Provenance: each value below was estimated by a machine-learned model emulating the named method, and none was calculated or measured. Some random noise has been added.

In ML-DFT-r2SCAN, the interface segregation energy (referenced to the dopant inside the semiconductor, negative if the best interface site attracts it) associated with substitutional Ga on the Si site where Yb (fcc) meets SiGe(110) (remark: an idealized interface) is -1.0 eV.
Going by ML-DFT-r2SCAN, the interface segregation energy for the amorphous Sc0.9Hf0.1O1.55/Si(001) heterointerface hosting Mo at an interstitial site (remark: an idealized interface; a learned potential made the glass) should be 0.2 eV.
Using ML-DFT-r2SCAN, we find that the segregation energy per atom (most stable interface position minus a position inside the semiconductor) for interstitial Sc at the interface between LaIr5 and Si(111) (remark: an idealized interface) is about -2.2 eV.
Next is Al on the Ge sublattice at the interface of Ge(001) with an overlayer of Ru (remark: an idealized interface), where ML-DFT-r2SCAN puts the dopant segregation energy (positive if the dopant prefers the semiconductor interior to every interface site) at about -1.5 eV.
The ML-DFT-r2SCAN prediction for the bulk-to-interface transfer energy (dopant energy at the best interface site minus that in the semiconductor) of the P_Ge substitutional defect where WGe2 (MoSi2 type) meets Ge(111) (remark: an idealized interface) is -1.5 eV.
The interfacial segregation energy for the Mg-on-Ge substitution located at the Ge(111)/Hf5Si3 boundary (remark: an idealized interface), according to ML-DFT-r2SCAN, is -2.27 eV.
Checked the ML-DFT-r2SCAN dopant segregation energy (positive if the dopant prefers the semiconductor interior to every interface site) for the Sn_Si substitutional defect at the interface of VRh3 on Si(111) (remark: an idealized interface) and got -0.4 eV.
ML-DFT-r2SCAN segregation energy (dopant energy at the best interface site minus that inside the semiconductor) for the Se-on-Ge substitution at the boundary between Ge(111) and a film of Na (bcc) (remark: an idealized interface): -2.60 eV.
